A fitted model's guesses (not first-principles results)

Calculations on a (010)-oriented ordered Pd2In0.5Al0.5 surface [Pmn21, No. 31] with ML-DFT (r2SCAN) yield a tensile surface stress τ averaged over in-plane directions of 1.5 N/m.
With ML-DFT (r2SCAN), we obtain for Zn2In2Al3 [C2/m, No. 12] a Poisson ratio (ν) of 0.39.
With ML-r2SCAN+rVV10 with HSE06 band edges, we obtain for a cubic Fe3O4 (100)/rhombohedral SrNiF6 (10-10) Schottky contact (remark: this method failed a lab check) a Schottky barrier height for holes of 3.4 eV.
Calculations on a (211)-oriented YWC4 surface [Pbam, No. 55] with ML-DFT (r2SCAN) yield a tensile surface stress τ averaged over in-plane directions of 1.2 N/m.
Calculations on SrLa7Mg2In4Au4 [P-6m2, No. 187] with ML-DFT (r2SCAN) yield a visible light transmittance of a 10 nm film of 28 %.
With ML-r2SCAN+U, we obtain for Mg30NiCrO32 [P4/mmm] an atomic volume of 9.4 A^3/atom.
With ML-DFT (r2SCAN), we obtain for Hf3Mn3BiS3O2 [C2/m, No. 12] a Poisson ratio (ν) of 0.31.
Calculations on CaHfGe2O7 [P21/c, No. 14] with ML-DFT (r2SCAN) yield an estimated band gap volume deformation potential of -3.6 eV.
With ML-r2SCAN+rVV10, we obtain for CsBa4GaP6 [P42/m] a c-axis hole effective mass of 1.2 m0.
Calculations on Sr2CaP4 [Fdd2] with ML-r2SCAN+rVV10 and r2SCAN yield a maximum effective transverse piezoelectric coefficient e_31,f of 0.14 C/m2.
Calculations on Hf2CoCu [Pmm2, No. 25] with ML-DFT (r2SCAN) yield a volume-normalized absorption cross section of a small nanosphere in water (700–1350 nm) of 4.9 μm²/μm³.
With ML-DFT (r2SCAN), we obtain for Y2ZrPt3Si4 [P-4m2, No. 115] an atomic volume of 18 A^3/atom.